Machine-learning estimates, not calculations

At the estimated HSE06 level, Ti occupying one C site directly beside the Si_C substitutional defect in cubic diamond (C) shows an equilibrium binding energy at mid-gap of -2.06 eV. According to ML-predicted HSE06, the Ge_Si-Ta_Si pair in beta-Si3N4 has a binding energy of the -3 complex of 0.07 eV.